crystal, space group, case, method, remark, result
Ag3K3As2, "R-3m, No. 166", Zn replacing As (Zn_{As}), ML-r2SCAN+rVV10 with HSE06 band edges, further charges may be stable, (+/0) donor level above the valence band 0.5 eV
interface of GaAs with Ga0.25Al0.75P on GaAs(001), -, -, ML-HSE06+SOC, this method failed a lab check, CBO (Al0.75Ga0.25P relative to GaAs) -0.2 eV
amorphous (GeO2)0.41(SnO2)0.4(ZnO)0.19, -, -, ML-r²SCAN, a learned potential made the glass, DC dielectric constant 12
In2HfO5, Cmcm, -, ML-r2SCAN+U, -, ΔH_f -2.6 eV/atom
C24H20BCo, "Pmmn, No. 59", -, ML-HSE06, -, estimated energy gap 3.0 eV
amorphous (Ta2O5)0.869(HfO2)0.131, -, -, ML-r2SCAN+rVV10, a learned potential made the glass, energy of formation -3.1 eV/atom
Be(0001)/LiTaO3(11−20) (lithium niobate type) interface, -, -, ML-r2SCAN+rVV10 with HSE06 band edges, -, E_c − E_F at the interface 1.1 eV
amorphous (Lu2O3)0.695(BaO)0.305, -, -, ML-r²SCAN, a learned potential made the glass, DC dielectric constant 15
YFe2B2C, I4/mmm, -, ML-r²SCAN, without LO-TO splitting, maximum zone-center phonon frequency (no LO-TO splitting) 1239 cm⁻¹
CoSi4Ag4SnH5(110) slab, "I4/m, No. 87", -, ML-r²SCAN, -, work function φ 4.3 eV
NbBiSr2O6, "Pn-3, No. 201", -, ML-HSE06, -, estimated energy gap 3.1 eV
Bi5MoCa8, "F-43m, No. 216", -, ML-r2SCAN+rVV10, -, compression modulus 35 GPa
AuSbSe2(100) slab, "C2/c, No. 15", from the bulk band edges, ML-HSE06, -, E_vac − E_VBM 5.4 eV
C22H24N4NiO8, "P-1, No. 2", -, ML-r2SCAN+rVV10, -, electron effective mass m* 7 mₑ
PtSi(011) [Pnma] deposited on Ta3N5(001) [Cmcm], -, -, ML-r2SCAN+rVV10 with HSE06 band edges, this method failed a lab check, E_c − E_F at the interface 0.1 eV
ReCa2C2, "Pnma, No. 62", -, ML-r²SCAN, -, electrical resistivity at 300 K 50 uOhm cm
amorphous Ge46Sn10S44, -, -, ML-r2SCAN+rVV10, a learned potential made the glass, Young's modulus of elasticity 41 GPa
TiCo3–AlGaN2(000-1) interface, -, -, ML-r2SCAN with HSE06 band edges, this method failed a lab check, E_c − E_F at the interface 1.7 eV
Y3InO6, R-3, interstitial C, "an ML model of the study of a defect (r2SCAN, against HSE06's band edges)", further charges may be stable, "formation energy of the defect with the Fermi level at mid-gap, under growth conditions that favour it 4.6 eV"
monolayer PdS2 on Cu(110), -, -, ML-r2SCAN+rVV10, -, work per unit area to rigidly separate the interface 1.3 J m⁻²
Mo4V3Nb4, "C2/m, No. 12", -, ML-r²SCAN, -, shear modulus μ 56 GPa
amorphous Sn11Si27Se62 (at.%), -, -, ML-r2SCAN+rVV10, a learned potential made the glass, Young's modulus of elasticity 16 GPa
Sn8CuSrBa6O24(100) slab, "Pmm2, No. 25", from the bulk band edges, ML-HSE06, -, E_vac − E_VBM 6.3 eV
CuPtGe24Si32P6, "P1, No. 1", -, ML-r²SCAN, -, shear modulus μ 53 GPa